Machine-learning estimates, not calculations

When a C atom occupying a Ga site next to an extra, interstitial K atom in wurtzite GaN in P63mc is calculated with estimated HSE06, the energy gain upon C_Ga(+1) + K_i(+1) → C_Ga–K_i(+2) is 0.29 eV.
We ran ML-HSE06 on the nearest-neighbour configuration of substitutional Si on the Hf site and Be at a site normally held by Hf in monoclinic HfO2 and found that its stabilization energy of the pair in Be_Hf(0) + Si_Hf(0) → Be_Hf–Si_Hf(0) is 1.28 eV.
We ran ML-r2SCAN on Ca_i with charge +2 in SiC (4H) and found that its migration barrier is 2.42 eV.
We ran ML-DFT-HSE06 on interstitial Li next to interstitial vanadium (V, which isn't a vacancy) in monoclinic ZrO2 in P21/c (remark: shallow levels aren't counted) and found that its transition level above valence band (+2/+1) is 3.87 eV.
We ran ML-HSE06 on Sn on the Al sublattice directly beside the P-on-O substitution in alpha-Al2O3 and found that its binding energy for all-neutral constituents is 3.82 eV.